Within ML-r2SCAN+U, Na2RuO4 [Cmcm] is found to have an energy of formation of -1.42 eV/atom.
Within ML-DFT-r2SCAN, Ba2N [P42/mnm] is found to have a shear modulus of 9.0 GPa.